compound & space group & theory & room-temperature resistivity [uOhm cm] \\
\hline
Ni4Pt & I4/m & ML-GGA-PBEsol & 3.55 \\
TiVMnN & I4mm, No. 107 & ML-r²SCAN & 26.2 \\
CaNiPd$_6$ & P4/mmm, No. 123 & ML-GGA-PBEsol & 21.0 \\
Ag$_3$AsS$_4$ (silver thioarsenate) & P$\bar{4}$3m, No. 215 & ML-r²SCAN & 73 \\
Ce$_2$CuNi$_2$Sn & Pnma, No. 62 & ML-r²SCAN & 106 \\
HfNiP$_2$ & P4/nmm, No. 129 & ML-r²SCAN & 24.5 \\
Rh5Ni4 & I4/mmm & ML-GGA-PBEsol & 10.6 \\
Hf$_6$PtBi & Pm$\bar{3}$, No. 200 & ML-r²SCAN & 88 \\
Sr$_9$AlFeSn$_{12}$Pd$_3$ & Cmmm, No. 65 & ML-GGA-PBEsol & 85 \\
Mo6O & P-31m & ML-r²SCAN & 38.4 \\
Ta8Ga4B13C8 & C2/m & ML-r²SCAN & 30.0 \\
GePtSn3 & I4mm & ML-r²SCAN & 27.0 \\